BiBaVO₅ (P2₁/c), K atom occupying a Ba lattice site, in the growth that favours it most
functional: ML-r2SCAN with HSE06 band edges
remark: further charges may be stable
defect formation enthalpy with the Fermi energy at midgap: 0.08 eV

amorphous In57Si19Al15Sn9 oxide
functional: ML-r2SCAN+rVV10
remark: a learned potential made the glass
E_form: -2.23 eV/atom